melt-quenched amorphous Te₀.₅₇Ge₀.₂₃Ga₀.₁₆Se₀.₀₄ / ML-r2SCAN+rVV10 (remark: a learned potential made the glass) / formation energy relative to the pure elements -0.1 eV atom⁻¹
YBO2Se (Cmc21), Mg on B's site / ML-HSE06 (remark: further charges may be stable) / (0/−) charge transition level above the VBM 0.3 eV
Ba₂Ca₂N₃(011̄8) (#166) / ML-rev-vdW-DF2 / vacuum work function 2.5 eV
Rh₇Ga₃B₂ (#65) / ML-r2SCAN / estimated band gap Eg 0.0 eV
Fm-3m Pt(100) on P63/mmc MoS2(0001) / ML-r2SCAN+rVV10 (remark: this method failed a lab check) / work per unit area to separate the interface into two free surfaces 1.4 J/m^2
melt-quenched amorphous Te₀.₃₅Ge₀.₂₇Se₀.₂₂As₀.₁₆ / ML-r2SCAN+rVV10 (remark: a learned potential made the glass) / ρ 5.0 g/cm³
amorphous P7Se93 / ML-r2SCAN (remark: a learned potential made the glass) / total dielectric constant (electronic + ionic) 9
Sc12Hf4N15 (Im-3m) / ML-r2SCAN / estimated band gap Eg 0.0 eV